- tetragonal intermetallic Ca₅Cu₄Bi (P4/mmm, #123): ML-DFT (r2SCAN) C11 69 GPa
- hexagonal zirconium tin sulfide Zr₆Sn₂S (P-62m, #189): ML-DFT (r2SCAN) C11 195 GPa